Compound	Symmetry	Method	Result
hexagonal ScHTe	P-6m2	ML-DFT-r2SCAN	total magnetic moment per atom 0.000 μ_B/atom
FeTa2Pt	P42/mmc	ML-DFT-r2SCAN	Pugh's ratio B/G 2.36